## MoFeMnO₆ (space group P4₂nm)
ML-r²SCAN+U results
log moment slope with log volume: 0.34

## Zn(0001) on Ca-ended CaSnO3(010) (orthorhombic perovskite structure)
ML-r²SCAN+rVV10 results
remark: this method failed a lab check
contact angle: 69 degrees

## Nb₂MnBa₃O₉ (space group P3̄m1), at 300 K
ML-r²SCAN+U results
tunnelling percent of conductivity: 15.0

## Al₂La₅Ge₂ (space group Cmce)
ML-DFT (r2SCAN) results
mean sound speed: 2.08 km/s

## SnCe₂Cs₃S₆ (space group C2/m)
ML-r²SCAN+rVV10 results
lowest plasmon: 7.3 eV

## Fe₂SBr₂ (space group Ibam)
ML-r²SCAN+rVV10 results
hole density of states mass: 8.1 m_e

## Re₃Hf₂SO₁₂ (space group P2₁/c)
ML-r²SCAN+U results
hydrostatic bulk modulus: 145 GPa

## GaZnV₄Ta₉N₈ (space group P3m1)
ML-DFT (r2SCAN) results
largest spin moment within a sphere: 0.90 μB

## Pd₂PtNi (space group I4/mmm)
ML-DFT (r2SCAN) results
elastic constant (C33): 263 GPa

## Pd₃Mg₂O₈ (space group C2/m), at 300 K
ML-DFT (r2SCAN) results
median free path (heat carriers): 105 nm

## HfCl₄ (space group P2/c)
ML-r²SCAN+rVV10 shifted to the HSE06 gap results
birefringence at long wavelengths: 0.060

## CsHIF₇ (space group P1̄)
ML-r²SCAN shifted to the HSE06 gap results
birefringence at 589 nm: 0.077